{"formula": "amorphous silicon scandium titanium oxide (Si0.71Sc0.19Ti0.1O1.905)", "xc": "ML-r²SCAN", "remark": "a learned potential made the glass", "estimated gap with tail states [eV]": 3.5}
{"formula": "amorphous S-Ge-Ga (32 at.% Ge and 7 at.% Ga, balance S)", "xc": "ML-HSE06", "remark": "a learned potential made the glass", "estimated gap without tail states [eV]": 2.7}
{"formula": "amorphous YGeTaON (17.4 at.% Y, 10 at.% Ge, 9.6 at.% Ta, 48.5 at.% O and 14.5 at.% N)", "xc": "ML-r²SCAN", "remark": "a learned potential made the glass", "estimated gap with tail states [eV]": 3.2}
{"formula": "amorphous Al56Ti33Si11 oxide", "xc": "ML-HSE06", "remark": "a learned potential made the glass", "estimated gap with tail states [eV]": 4.4}
{"formula": "amorphous germanium tantalum yttrium oxide (Ge0.43Ta0.29Y0.28O2.005)", "xc": "ML-r²SCAN", "remark": "a learned potential made the glass", "estimated gap with tail states [eV]": 3.9}
{"formula": "amorphous silicon strontium yttrium oxide (Si0.63Sr0.22Y0.15O1.705)", "xc": "ML-HSE06", "remark": "a learned potential made the glass", "estimated gap with tail states [eV]": 5.6}
{"formula": "amorphous S-Se-Ge-Si (34 at.% Se, 14 at.% Ge and 7 at.% Si, balance S)", "xc": "ML-HSE06", "remark": "a learned potential made the glass", "estimated gap without tail states [eV]": 2.8}
{"formula": "amorphous Ga-Se-As-Te-Si (30 at.% Se, 16 at.% As, 13 at.% Te and 11 at.% Si, balance Ga)", "xc": "ML-r²SCAN+D3", "remark": "a learned potential made the glass", "estimated gap without tail states [eV]": 1.7}
{"formula": "amorphous La-doped Ga2O3 (5 cation % La)", "xc": "ML-r²SCAN", "remark": "a learned potential made the glass", "estimated gap with tail states [eV]": 3.2}
{"formula": "amorphous Y51Si29Fe20 oxide", "xc": "ML-HSE06", "remark": "a learned potential made the glass", "estimated gap with tail states [eV]": 4.8}
{"formula": "amorphous Ge43Si9Sb4Te30S14", "xc": "ML-r²SCAN+D3", "remark": "a learned potential made the glass", "estimated gap without tail states [eV]": 1.2}
{"formula": "amorphous Si65La35 oxynitride with 19% N", "xc": "ML-HSE06", "remark": "a learned potential made the glass", "estimated gap with tail states [eV]": 4.7}
{"formula": "amorphous S-Si-As-Ge (20 at.% Si, 19 at.% As and 17 at.% Ge, balance S)", "xc": "ML-r²SCAN+D3", "remark": "a learned potential made the glass", "estimated gap without tail states [eV]": 1.9}
{"formula": "amorphous yttrium magnesium tantalum oxide (Y0.36Mg0.33Ta0.31O1.645)", "xc": "ML-r²SCAN", "remark": "a learned potential made the glass", "estimated gap with tail states [eV]": 4.0}
{"formula": "amorphous silicon lanthanum oxide (Si0.57La0.43O1.785)", "xc": "ML-HSE06", "remark": "a learned potential made the glass", "estimated gap with tail states [eV]": 5.8}
{"formula": "amorphous SiYAlTiON (27.7 at.% Si, 2.8 at.% Y, 2.8 at.% Al, 1.8 at.% Ti, 60.4 at.% O and 4.5 at.% N)", "xc": "ML-HSE06", "remark": "a learned potential made the glass", "estimated gap with tail states [eV]": 4.2}
{"formula": "amorphous Ga23Ge8Se69", "xc": "ML-HSE06", "remark": "a learned potential made the glass", "estimated gap without tail states [eV]": 2.1}
{"formula": "amorphous Si53Y31Ge16 oxide", "xc": "ML-r²SCAN", "remark": "a learned potential made the glass", "estimated gap with tail states [eV]": 4.4}
{"formula": "amorphous silicon scandium zirconium oxide (Si0.48Sc0.41Zr0.11O1.795)", "xc": "ML-HSE06", "remark": "a learned potential made the glass", "estimated gap with tail states [eV]": 5.5}
{"formula": "amorphous tantalum silicon scandium oxide (Ta0.5Si0.38Sc0.12O2.19)", "xc": "ML-r²SCAN", "remark": "a learned potential made the glass", "estimated gap with tail states [eV]": 3.9}
{"formula": "amorphous Ti63As37 oxynitride with 12% N", "xc": "ML-r²SCAN", "remark": "a learned potential made the glass", "estimated gap with tail states [eV]": 2.3}
{"formula": "amorphous Se-As-Ge-Ga (28 at.% As, 19 at.% Ge and 10 at.% Ga, balance Se)", "xc": "ML-HSE06", "remark": "a learned potential made the glass", "estimated gap without tail states [eV]": 1.9}
{"formula": "amorphous Ga22Ge16Se33Te29", "xc": "ML-HSE06", "remark": "a learned potential made the glass", "estimated gap without tail states [eV]": 1.8}
{"formula": "amorphous As69Ir24Ti7 oxynitride with 14% N", "xc": "ML-r²SCAN", "remark": "a learned potential made the glass", "estimated gap with tail states [eV]": 2.2}
{"formula": "amorphous SiSrON (28.5 at.% Si, 11.6 at.% Sr, 42.5 at.% O and 17.4 at.% N)", "xc": "ML-HSE06", "remark": "a learned potential made the glass", "estimated gap with tail states [eV]": 4.3}
{"formula": "amorphous Sb92Ti8 oxide", "xc": "ML-HSE06", "remark": "a learned potential made the glass", "estimated gap with tail states [eV]": 3.5}
{"formula": "amorphous Se-Sb-Te-As (28 at.% Sb, 27 at.% Te and 16 at.% As, balance Se)", "xc": "ML-HSE06", "remark": "a learned potential made the glass", "estimated gap without tail states [eV]": 1.5}
{"formula": "amorphous Si53Sr36Al11 oxide", "xc": "ML-HSE06", "remark": "a learned potential made the glass", "estimated gap with tail states [eV]": 5.4}
{"formula": "amorphous silicon magnesium titanium oxide (Si0.49Mg0.3Ti0.21O1.7)", "xc": "ML-HSE06", "remark": "a learned potential made the glass", "estimated gap with tail states [eV]": 4.5}
{"formula": "amorphous Se-Sb-S-Ga (9 at.% Sb, 8 at.% S and 4 at.% Ga, balance Se)", "xc": "ML-HSE06", "remark": "a learned potential made the glass", "estimated gap without tail states [eV]": 1.8}
{"formula": "amorphous Se-As-Ga-Ge (24 at.% As, 15 at.% Ga and 9 at.% Ge, balance Se)", "xc": "ML-r²SCAN+D3", "remark": "a learned potential made the glass", "estimated gap without tail states [eV]": 1.6}
{"formula": "amorphous SiAlON (33.4 at.% Si, 2.5 at.% Al, 51.3 at.% O and 12.8 at.% N)", "xc": "ML-HSE06", "remark": "a learned potential made the glass", "estimated gap with tail states [eV]": 5.0}